Machine-learning estimates, not calculations

| formula | system | method | migration barrier [eV] |
|---|---|---|---|
| zircon-type ZrSiO4 | tantalum diffusing interstitially, charge state +1 | ML-r2SCAN meta-GGA | 0.63 |